Q: What does ML-r²SCAN+rVV10 give for MoSSe monolayer (Se side down)/Fe(100)?
A: The work per unit area to rigidly separate the interface is 1.15 J/m².

Task: estimate the ML-r²SCAN+rVV10 result for monolayer ZrS3 on MoSi2(110).
Answer: work per unit area to rigidly separate the interface 1.48 J/m²

Task: estimate the ML-r²SCAN+rVV10 result for WS2 monolayer/NiSi2(111).
Answer: work per unit area to rigidly separate the interface 0.35 J/m²

Task: estimate the ML-r²SCAN+rVV10 result for α-In2Se3 monolayer (octahedral In down)/AuAl2(111).
Answer: work per unit area to rigidly separate the interface 1.39 J/m²

Q: What does ML-r²SCAN+rVV10 give for monolayer BiOBr on Al(110)?
A: The work per unit area to rigidly separate the interface is 0.31 J/m².

Q: What does ML-r²SCAN+rVV10 give for TiS3 monolayer/WSi2(110)?
A: The work per unit area to rigidly separate the interface is 1.90 J/m².

Task: estimate the ML-r²SCAN+rVV10 result for Bi2Se3 monolayer/HfSiS.
Answer: work per unit area to rigidly separate the interface 0.30 J/m²

Q: What does ML-r²SCAN+rVV10 give for PtSe2 monolayer/Au(111)?
A: The work per unit area to rigidly separate the interface is 0.80 J/m².

Q: What does ML-r²SCAN+rVV10 give for Bi2Te3 monolayer/Pt3Sn(111)?
A: The work per unit area to rigidly separate the interface is 1.13 J/m².

Q: What does ML-r²SCAN+rVV10 give for GeS monolayer/1T-TaSe2?
A: The work per unit area to rigidly separate the interface is 0.32 J/m².

Q: What does ML-r²SCAN+rVV10 give for SnS2 monolayer/Cr(110)?
A: The work per unit area to rigidly separate the interface is 7.60 J/m².

Task: estimate the ML-r²SCAN+rVV10 result for ZrS2 monolayer/Ir(111).
Answer: work per unit area to rigidly separate the interface 1.67 J/m²

Task: estimate the ML-r²SCAN+rVV10 result for GeSe monolayer/Ti3C2Cl2.
Answer: work per unit area to rigidly separate the interface 0.27 J/m²

Q: What does ML-r²SCAN+rVV10 give for monolayer HfS2 on TiSe2?
A: The work per unit area to rigidly separate the interface is 0.26 J/m².

Q: What does ML-r²SCAN+rVV10 give for PtTe2 monolayer/Rh(100)?
A: The work per unit area to rigidly separate the interface is 2.18 J/m².

Q: What does ML-r²SCAN+rVV10 give for SnS monolayer/Cu(110)?
A: The work per unit area to rigidly separate the interface is 1.42 J/m².

Q: What does ML-r²SCAN+rVV10 give for BiOI monolayer/AuAl2(111)?
A: The work per unit area to rigidly separate the interface is 0.34 J/m².

Task: estimate the ML-r²SCAN+rVV10 result for GeS monolayer/HfTe2.
Answer: work per unit area to rigidly separate the interface 0.27 J/m²

Q: What does ML-r²SCAN+rVV10 give for WSSe monolayer (Se side down)/Co(0001)?
A: The work per unit area to rigidly separate the interface is 0.94 J/m².

Q: What does ML-r²SCAN+rVV10 give for PbI2 monolayer/ZrSiTe?
A: The work per unit area to rigidly separate the interface is 0.19 J/m².

Q: What does ML-r²SCAN+rVV10 give for SnO monolayer/Ir(111)?
A: The work per unit area to rigidly separate the interface is 2.23 J/m².

Q: What does ML-r²SCAN+rVV10 give for monolayer Bi2Se3 on IrO2(110)?
A: The work per unit area to rigidly separate the interface is 1.09 J/m².

Q: What does ML-r²SCAN+rVV10 give for WSSe monolayer (S side down)/Ta(111)?
A: The work per unit area to rigidly separate the interface is 2.24 J/m².

Q: What does ML-r²SCAN+rVV10 give for PdS2 monolayer/Pt(111)?
A: The work per unit area to rigidly separate the interface is 1.49 J/m².

Task: estimate the ML-r²SCAN+rVV10 result for monolayer GeSe on TiTe2.
Answer: work per unit area to rigidly separate the interface 0.33 J/m²

Task: estimate the ML-r²SCAN+rVV10 result for SnS monolayer/PtTe2.
Answer: work per unit area to rigidly separate the interface 0.36 J/m²

Q: What does ML-r²SCAN+rVV10 give for monolayer SnS2 on TaC(100)?
A: The work per unit area to rigidly separate the interface is 1.32 J/m².

Q: What does ML-r²SCAN+rVV10 give for Sb2Te3 monolayer/HfN(100)?
A: The work per unit area to rigidly separate the interface is 1.57 J/m².

Q: What does ML-r²SCAN+rVV10 give for monolayer Sb2Te3 on Td-MoTe2?
A: The work per unit area to rigidly separate the interface is 0.27 J/m².

Q: What does ML-r²SCAN+rVV10 give for MoTe2 monolayer/TaSe2?
A: The work per unit area to rigidly separate the interface is 0.34 J/m².

Q: What does ML-r²SCAN+rVV10 give for MoSi2N4 monolayer/Ti2CCl2?
A: The work per unit area to rigidly separate the interface is 0.29 J/m².

Q: What does ML-r²SCAN+rVV10 give for HfS2 monolayer/Ir(111)?
A: The work per unit area to rigidly separate the interface is 1.37 J/m².